Surrogate-model predictions

| Formula | Theory | Remark | Ideal work of separation [J m-2] |
|---|---|---|---|
| Pm-3m YZn(111)/Pnma ZrPtGe(001) interface | ML-r2SCAN+rVV10 | - | 3.42 |
| Fd-3m ScNi₂(111)/Fd-3m Ge(100) interface | ML-r2SCAN+rVV10 | this method failed a lab check: work of separation | 2.72 |